Estimates, from a fitted model

Columns: ML-estimated incompressibility [GPa]; ML-estimated elastic modulus [GPa]
SrTiF₆, 46.1 69
S₃TlHg₅, 24.7 27
Al₂Si₀.₉₃₅O₅.₁₈F₀.₈₂H₀.₄₀₈, 161 250
Mo₂GaSi, 192 260
IrC₂ (Pmmn), 266 290
SiMo2, 245 330
K2Mg(CS3)2, 17.3 23
CsLiO, 25.6 31
Ho₄AlGa₁₂, 78 110
Zr₂InSi, 107 160
Ce₂Ag₄Sn₁₀Ir₂Pd₃, 93 100
TiTe1.98S0.02, 29.1 51
BaCsYO3 (C2/m), 70 90
Na₁₀Mo₈O₂₃, 98 140
NdMnAsO₀.₉F₀.₁, 75 100
ZrCu₂Si₂, 140 200
Sr₀.₉₈₂Cu₀.₀₁₈O₂H₂, 33.1 51
Ca₅Er₂Bi₂SbO₁₃, 101 130
Al₂O (P6₂22), 117 160
AgSe₂Tb, 56 63
Nb4C12Se3Br12O16, 10.7 18
Sr₀.₄₂Ni₄Sb₈.₃Sn₃.₇, 76 110
PtSO₄, 28.2 38
Nb1.2Ni0.8, 210 220
CuP (Pnma), 99 120
La₀.₉₆Ho₀.₀₄OCl, 79 100
K0.08Rb0.922Al1.024Si1.979O6 (C2/c), 72 120
Ba3Mg2Zn5Sb3F11, 56 70
Li2Fe2B2O7, 114 150
FeSb, 84 140
Y₃NbGe₇, 94 150
ScCo₂Sn₄, 107 140